Estimated by a model fitted to DFT

Calculations on the Si vacancy paired with a Fe_i interstitial in β-Si3N4 with ML-estimated HSE06 (remark: shallow levels aren't counted) yield a position of the -2/-3 level above the VBM of 3.92 eV. With ML-HSE06, we obtain for a nearest-neighbor pair of substitutional nitrogen on the oxygen sublattice and a Cu_Hf substitution in polar orthorhombic HfO2 (remark: shallow levels aren't counted) a ε(+4/+3) referenced to the valence band edge of 1.23 eV. Calculations on Lu substituting for Ti directly beside Lu at a site normally held by Ti in rutile TiO2 with ML-HSE06 (remark: shallow levels aren't counted) yield a +1/0 level, VBM-referenced of 0.27 eV. Calculations on an extra, interstitial H atom beside Ti in place of one Ga atom in zinc-blende GaAs with ML-HSE06 (remark: shallow levels aren't counted) yield a thermodynamic +2/+1 level above the valence band of 0.24 eV. With ML-HSE06, we obtain for Nb on Ga's site next to interstitial Cu in wurtzite GaN (P63mc) (remark: shallow levels aren't counted) a ε(+1/0) referenced to the valence band edge of 2.93 eV. With ML-estimated HSE06, we obtain for Mn on Al's site next to a vacancy of N in w-AlN (remark: shallow levels aren't counted) a transition level above valence band (0/-1) of 4.34 eV. Calculations on the 1NN complex of the Ru_C substitutional defect with S occupying one C site in 4H-SiC (P63mc) with ML-HSE06 (remark: shallow levels aren't counted) yield a +2/+1 level relative to the VBM of 1.89 eV. With estimated HSE06, we obtain for the W-on-Zn substitution immediately neighbouring the W_In substitutional defect in InGaZnO4 (P2/m) (an ordered alloy) (remark: shallow levels aren't counted) a transition level above valence band (+4/+3) of 2.01 eV. Calculations on an interstitial O atom paired with one Sn atom in place of a host Al atom at nearest-neighbour distance in alpha-Al2O3 with ML-HSE06 (remark: shallow levels aren't counted) yield a -1/-3 level, VBM-referenced of 6.43 eV. Calculations on an interstitial Co atom next to N occupying one O site in rock-salt MgO with ML-estimated HSE06 (remark: shallow levels aren't counted) yield a position of the +2/+1 level above the VBM of 1.89 eV. Calculations on an extra, interstitial nitrogen atom next to an oxygen atom at an interstitial site in α-quartz SiO2 with estimated HSE06 (remark: shallow levels aren't counted) yield a transition level above valence band (0/-1) of 4.05 eV. With ML-HSE06, we obtain for one Re atom in place of a host Sn atom as a nearest neighbour of Ca on the Sn sublattice in cassiterite (SnO2) (remark: shallow levels aren't counted) a thermodynamic charge transition level (+1/0) from the valence band of 2.48 eV.